Estimates from a network trained on simulations.

| Formula | Symmetry | Theory | Rigidity modulus [GPa] |
|---|---|---|---|
| CaMgTi2N4 | R-3m | ML-DFT-r2SCAN | 154 |